Predictions of a model fitted to DFT for possibly hypothetical materials:

Calculations on AuCu4Pd5 [P4/mmm, no. 123] with ML-r2SCAN yield a shear modulus G of 46.2 GPa.